Rough figures, taken from calculations and perturbed at random.

Density functional theory with approximate PBE0 puts the ε(0/1-) − Ev for a Sc-for-Zr substitution paired with an O monovacancy in m-ZrO2 at about 5.29 eV.
If approximate HSE is used for a B-for-Ga substitution paired with a Cd-for-Ga substitution in gallium nitride (GaN), the resulting binding energy of the complex (neutral defects, energy released on pairing) is about 0.3 eV.
Going by approximate HSE, the segregation energy from bulk Ge for interstitial H at the Ge/Si(111) interface (incorporated dose: 1.95x10^14 at/cm2) should be 0.00 eV.
Note on a film of SiO2(110) [I-42d] on cubic CdF2(111): conduction band offset Ec(SiO2) − Ec(CdF2) with approximate r2SCAN+rVV10 with HSE06 band edges is 3.0 eV.
With approximate HSE, the migration energy barrier Em parallel to the (0 0 1) plane for Si migration by the interstitial mechanism in AlN (P63mc, wurtzite, charge +4) (remark: r2SCAN's barrier changed by +0.40 eV from the smaller supercell to the larger, so it may not be converged in the cell's size) is about 2.57 eV.
For interstitial B diffusion in gallium phosphide (GaP) (q = -1), approximate HSE gives the migration energy (Em) for three-dimensional transport as 0.88 eV.
At the approximate r²SCAN level, the activation energy for diffusion for vacancy-mediated Ni diffusion on the Ru sublattice in Ru is 4.66 eV.
As for a-Ti0.62(Si,Ge)0.38/Si0.5Ge0.5 contact sample 1 with interstitial S in the film (site 3, neighbors: 2 Ti, 3 Ge, 1 Si), the change in electron Schottky barrier height with approximate r2SCAN (VASP, relaxed) comes out at about 0.10 eV.
With the approximate r²SCAN functional, the E_seg (relative to bulk Si0.5Ge0.5) for Zn in place of Ge or Si at the interface of Si0.5Ge0.5 on Ge(001) (0.78×10¹⁴ per cm²) (remark: the alloy is an ordered stand-in) works out to -0.31 eV.
Here the valence band offset Ev(In0.3125Ga0.6875P) − Ev(AlAs0.125P0.875) for the interface of InGaP (In content 31.25%) with AlAsP (P content 87.5%) on a (110) GaP substrate is given by approximate HSE06+SOC as about 0.7 eV.
The approximate HSE functional places the binding energy of the complex (neutral defects, energy released on pairing) for Al on Si's site next to Zr on Si's site in alpha-quartz SiO2 (P3221) at 0.19 eV.
Based on approximate r2SCAN+rVV10, the unrelaxed interfacial cleavage energy for the Al(110)/single-layer SnSe2 junction (remark: the sheet didn't stay whole) is estimated at about 6.0 J m⁻².
Our approximate r²SCAN estimate of the ΔE (main interface site → interfacial interstitial site) for interstitial Cl at the Ge/Si(001) interface (incorporated dose: 1.69x10^14 at/cm2) (remark: another sort of site lies lower) is about 0.0 eV.
System: the Si0.5Ge0.5/Si(110) heterojunction with As on an interfacial Ge or Si site (incorporated dose: 1.19x10^14 at/cm2) (remark: the alloy is an ordered stand-in); functional: approximate r²SCAN; segregation energy from bulk Si: 0.0 eV.
